Surrogate-model predictions

Calculations on monoclinic zirconium tritelluride (001)/orthorhombic strontium stannate (001) with ML-estimated r2SCAN+rVV10 (remark: this method failed a lab check: work of separation) yield a work of interfacial separation of 0.4 J m⁻². With ML-estimated r2SCAN+rVV10, we obtain for Cmce KO(111) on F-43m GaAs(111)B a work of interfacial separation of 0.86 J m⁻². With ML-estimated r2SCAN+rVV10, we obtain for rock-salt potassium hydride (100)/cubic indium arsenide (100) a work of interfacial separation of 0.55 J m⁻². With ML-estimated r2SCAN+rVV10, we obtain for CoAl(110) on HfN(001) (rock salt structure) (remark: this method has passed no lab check, and failed one on pairs that react) a work of separation (WoS) of 3.13 J m⁻². With ML-estimated r2SCAN+rVV10, we obtain for cubic ZrRu(110)/hexagonal hafnium(10-10) a work of interfacial separation of 3.86 J m⁻². With ML-estimated r2SCAN+rVV10, we obtain for orthorhombic magnesium germanium nitride (100)/monoclinic titanium trisulfide (001) a work of interfacial separation of 0.58 J m⁻². With ML-estimated r2SCAN+rVV10, we obtain for hexagonal palladium silicide (0001)/rhombohedral SrSn2As2(0001) a work of interfacial separation of 1.28 J m⁻². With ML-estimated r2SCAN+rVV10, we obtain for tetragonal molybdenum dioxide (001)/monoclinic niobium triselenide (001) a work of interfacial separation of 1.07 J m⁻².